| Formula | Space group | Functional | Reflectance (633 nm) [%] |
|---|---|---|---|
| La15Nb2Si9P7 | P4/mmm | ML-DFT (r2SCAN) | 41.5 |